ML-r2SCAN gives the (101) surface of Ge2Cu2Ni (Immm) a work function of 4.68 eV.

ML-r2SCAN gives a tetragonal La5AuGa2(111) slab (I4/mcm) a work function of 2.86 eV.